Estimates, from a fitted model

compound | ML-estimated band gap energy [eV]
Na<sub>2</sub>ZrGeC<sub>5</sub> 2.12
cubic barium calcium gallium nitride (Ba<sub>8</sub>CaGa<sub>6</sub>N<sub>12</sub>) (#221) 2.12
RbHoGeS4 3.12
magnesium tungsten oxide (Mg<sub>2</sub>W<sub>3</sub>O<sub>8</sub>) 1.66
EuSb0.06Sc0.94CuS3 1.62
monoclinic Rb<sub>3</sub>In<sub>3</sub>P<sub>4</sub>Se<sub>16</sub> (#14) 2.14
K<sub>3.84</sub>Se<sub>0.16</sub>ZnAs<sub>2</sub> 1.36
Cd4Ga4GeSe12 2.21
europium scandium silver sulfide (EuScAgS<sub>3</sub>) 1.78
GaP<sub>0.69</sub>Sb<sub>0.31</sub> 1.70
Na<sub>0.5</sub>GePb<sub>1.15</sub>Zn<sub>0.6</sub>S<sub>4</sub> 2.31
Li3Dy5Co2Te2O18 2.68
thallium indium sulfide (TlIn<sub>5</sub>S<sub>8</sub>) 2.01
Cs<sub>2</sub>Cd<sub>3</sub>Fe<sub>2</sub>Sn<sub>2</sub>S<sub>10</sub> 1.85
Se<sub>0.8</sub>S<sub>0.2</sub> 1.96
KLiP2H2O7 7.45
Te0.66GeS0.34 0.70
Sb<sub>2</sub>Te<sub>2.3</sub>Se<sub>0.7</sub> 0.33
Cu<sub>2</sub>HgIn<sub>1.98</sub>Ga<sub>0.02</sub>S<sub>5</sub> 1.18
Co<sub>0.06</sub>Cu<sub>0.94</sub>As<sub>2</sub>O<sub>4</sub> 2.28
La<sub>2</sub>Tb<sub>0.03</sub>Ga<sub>0.33</sub>Sb<sub>0.97</sub>S<sub>5</sub> 1.87
orthorhombic Tb<sub>2</sub>GeTeO<sub>4</sub> (#57) 2.26
Zn<sub>3</sub>Hg<sub>2</sub>S<sub>4</sub>Se 1.67
zinc gallium aluminum selenide (ZnGa<sub>1.84</sub>Al<sub>0.16</sub>Se<sub>4</sub>) 2.53
Zn<sub>0.02</sub>Ga<sub>0.98</sub>Sb<sub>0.95</sub>Te<sub>0.05</sub> 0.74
MnV<sub>2</sub>O<sub>6.5</sub>S<sub>0.5</sub> 2.05
sodium barium aluminum sulfide (NaBa<sub>2</sub>AlS<sub>4</sub>) 3.86
Cd<sub>0.8</sub>In<sub>2.05</sub>La<sub>0.05</sub>Ag<sub>0.1</sub>Te<sub>4</sub> 1.00
Y<sub>3</sub>B<sub>5</sub>O<sub>12</sub> 6.91
aluminum copper selenide (Al<sub>2</sub>CuSe<sub>4</sub>) 1.75
MgSc<sub>0.75</sub>In<sub>0.25</sub>GaS<sub>4</sub> 2.76
rhombohedral sodium erbium telluride (NaErTe<sub>2</sub>) (#166) 2.24